Q: What does ML-DD-RSH-CAM give for S<sub>F</sub> in F<sub>3</sub>HgK in Pnma (remark: further charges may be stable)?
A: The transition level above valence band (+1/0) is 3.26 eV.

Q: What does ML-r²SCAN give for CoGa<sub>3</sub>/BP(001)?
A: The interface energy is 1.12 J/m².

Q: What does ML-r²SCAN+rVV10 with HSE06 band edges give for orthorhombic CrB<sub>4</sub>(101) on rhombohedral Ga<sub>2</sub>O<sub>3</sub>(0001) (remark: this method failed a lab check)?
A: The electron barrier is 1.14 eV.

Task: estimate the ML-r²SCAN result for Na2PbSnF6 in R3.
Answer: static dielectric constant 10.8